These calculated values have been blurred a little, so none is exact

1. SiGe, ordered as zinc blende (the real alloy is random), complex of As on the Si site and a H interstitial: approximate HSE06 (remark: As_Si–H_i can rearrange into a lower defect) complex binding energy for total charge +2 -0.53 eV